Estimates, from a fitted model

compound | ML-estimated volume per atom [Å³]
Dy1 O1 Ru1 Te1, 18.44
KMg0.8Cd0.2P, 25.5
LiCoC5O2N8H3, 11.39
As9 In6 Ti11, 18.19
PTe0.8O0.2Cl9, 28.4
La1 Mg1 Ni1, 22.9
Co3F18O4Se2V2, 13.37
Ge2 H2 I4 In1 O6 S4, 23.2
Cl9 Cu8 O2 P1 Se1, 19.80
H6GaC3SClO2, 12.36
Zn3P2Se, 18.91
F18 Fe1 Sb3, 14.13
KH3C4O4Cl4, 16.07
Y4Br6O, 27.4
CsNbAs2O8, 17.05
K9Y3Ti12O32F2, 12.80
CsB6H4O2F6, 13.17
Ba1 Gd2 O5 S1, 15.51
As1 Ge2 Pd3, 16.03
CsMg2V3Cu2O12, 13.36
monoclinic SbH7C5N2O4 [P2_1/c], 10.70
Rb3 Ru1 S17 Sb9, 26.2
Ba3 H2 Sn1, 31.1
N24 Na2 Pt3, 14.74